Surrogate-model predictions

[ML-HSE06] HfO2 (Pca21), C on O's site next to Cd on Hf's site: binding energy (positive if they attract) (C_O(0) + Cd_Hf(-2) → C_O–Cd_Hf(-2)) = 0.62 eV